Calculated results with some random noise added

Task: estimate the approximate HSE result for a vacancy on the N sublattice neighboring a substitutional S impurity at the N site in gallium nitride.
Answer: binding energy for S<sub>N</sub><sup>+1</sup> + V<sub>N</sub><sup>+1</sup> -> (S<sub>N</sub>-V<sub>N</sub>)<sup>+2</sup> (energy released on pairing) -0.28 eV

Q: What does approximate HSE give for P on In's site next to Zn on In's site in zinc-blende InP (F-43m)?
A: The binding energy for P<sub>In</sub><sup>0</sup> + Zn<sub>In</sub><sup>-1</sup> -> (P<sub>In</sub>-Zn<sub>In</sub>)<sup>-1</sup> (energy released on pairing) is 0.21 eV.

Task: estimate the approximate HSE result for a substitutional Si impurity at the B site neighboring a substitutional Al impurity at the B site in h-boron nitride.
Answer: binding energy for Al<sub>B</sub><sup>0</sup> + Si<sub>B</sub><sup>0</sup> -> (Al<sub>B</sub>-Si<sub>B</sub>)<sup>0</sup> (energy released on pairing) 0.24 eV

Task: estimate the approximate HSE result for a substitutional N impurity at the C site neighboring a substitutional N impurity at the C site in 3C-silicon carbide.
Answer: binding energy for N<sub>C</sub><sup>+1</sup> + N<sub>C</sub><sup>+1</sup> -> (N<sub>C</sub>-N<sub>C</sub>)<sup>+2</sup> (energy released on pairing) 0.01 eV